Estimates, from a fitted model

For each compound: ML-estimated average atomic volume [Å³]; ML-estimated shear modulus [GPa]; ML-estimated hardness [GPa]; ML-estimated compression modulus [gigapascals]; ML-estimated formation enthalpy [eV/atom]
Gd4Pt 29 22.7 1.74 51 -0.60
Bi1.92Sc0.08S3 25 20.3 1.34 38 -0.37
Ge0.1Zr0.9Se3 24 20.6 1.99 38 -1.2
B4Nb5Ni4 11.6 145 20.5 250 -0.58
CsC4O4Br3H2 18.5 5.01 1.35 9 -0.74
H6NO3PTe3Zn 15.7 10.0 1.45 19 -0.8
AlB4Sm 10.7 140 18.3 170 -0.55
Cl6Nd4Se3 25 26.2 1.84 56 -2.5
Ni12La11Si16 [Immm] 18.8 47.2 6.5 110 -0.79
CrHSe [P2_13, #198] 14.6 23.8 3.18 41 -0.35
Au0.56Bi0.44SeF [Pnma] 21 14.3 1.26 36 -1.0
Li7O 16.2 8.7 0.372 20 -0.66
Er0.08Ho0.92 31 26.5 0.56 42 -0.09
As4Cs6GaNa3 36 7.9 1.37 19 -0.57
H8O16S3Sm2 10.6 20.4 2.22 49 -1.9
CsSn0.01As0.99H6C2Se2 17.4 5.6 1.52 10 -0.19
TaTe18Ag6B6Fe 26 11.8 1.99 27 -0.07
CuGeO5Pr 12.6 50.0 7.4 120 -2.3
As4RbS6 [C2/m, #12] 25 11.2 0.66 18 -0.38
AgBaGdSe3 27 25.5 1.76 48 -1.7
C3KMnN3O [P2_1/c, #14] 17.6 11.6 2.13 26 -0.44
F4IRbSn2 23 11.0 1.05 18 -2.2
Al13ClH18S38Ti5 19.8 11.8 1.84 19 -0.9
BiBr3KO3P [P2_1/c, #14] 23 12.2 1.21 23 -1.7
IrO4Se 13.0 36.4 6.5 67 -0.9
Ag2SbH9C2O3N2 10.5 8.5 1.25 20 -0.43
Li0.96Cs0.04ReO4 15.1 12.5 2.41 22 -1.9
I2KSe3 35 5.8 0.55 12 -0.53
Sc1.95Fe0.05O3 11.9 85 11.5 190 -3.9
BH5C5BrOF4 12.2 4.18 1.46 8 -0.9
BiPtTm 24 47.8 3.67 120 -1.1
As2Fe2O8Sr [P-1, #2] 13.1 34.8 4.02 70 -1.9